Estimates, from a fitted model

For each compound: ML-estimated static dielectric constant; ML-estimated highest phonon frequency [cm⁻¹]; ML-estimated θ_D [K]
Fe5Cs3P6O24: 9, 1205, 391
Mn2.25Al0.75O4: 13, 727, 545
Ag0.98Mn0.02IO3: 9, 749, 185
LiMg0.4Zn0.6PO4: 7.6, 1147, 576
Ta4Sr3Ca2O15: 35, 906, 418
Sn4Cu3CaO12: 18, 711, 549
TlSbO4: 14, 745, 363
Sr2HoNbLa0.0072Y0.0108O6.04: 28, 791, 445
NbSmSr2O6: 30, 763, 428
BeAlGeS4(SH): 7.4, 1288, 356
S0.9Te0.1: 8.0, 473, 179
Ba2In0.5Ga0.5NbLa0.036O6.054: 32, 801, 437
NbEuSr2O6: 32, 767, 405
SeF6 (Pnma): 3.7, 840, 154
KF0.95H0.05: 5.6, 294, 331
Mn0.9Mo0.1O2: 27, 805, 587
AgTa0.62Nb0.38O3 (Pbcm): 380, 809, 351
Mo10Fe26O69: 20, 886, 471
Mo2K4OCl10: 7.7, 577, 194
TaTiScO6 (Pnma): 42, 880, 565
NaScMo3O8 (P3m1): 16, 830, 509
CeSiTaS6: 17, 555, 257
Ba2Ho0.99Y0.01NbCe0.018O6.04: 40, 806, 438
TaHfTbO6: 24, 851, 429